crystal  symmetry  system  method  remark  result
CaCuSF  #129  Li_i center  ML-r2SCAN with HSE06 band edges  further charges may be stable  transition level ε(+/0) measured from the VBM 2.81 eV
ScAl3/AlN (000-1) Schottky contact  -  -  ML-r2SCAN with HSE06 band edges  this method failed a lab check  Schottky barrier to the conduction band 1.94 eV
BaGaAsSe2S2  #5  T/K = 300  ML-r2SCAN+rVV10  -  lattice thermal conductivity κ_pure of isotopically pure material 1.05 W m-1 K-1
Cs3CrF7  #127  -  ML-r2SCAN+U and HSE06  -  optical permittivity ε_opt 2.33
non-crystalline Si0.86Nb0.14O2.07  -  -  an ML model of a learned potential  -  density 2.46 g/cm3
non-crystalline Nb0.79Ge0.11Hf0.1O2.395  -  -  ML-r2SCAN+rVV10  a learned potential made the glass  E 69 GPa
Co2TaSn  I4/mmm  (213) surface  ML-r²SCAN  -  work function φ 4.32 eV
film of TiN (001) on YOF (0001)  -  -  ML-r2SCAN+rVV10  this method failed a lab check  work of interfacial separation per unit area 0.47 J m-2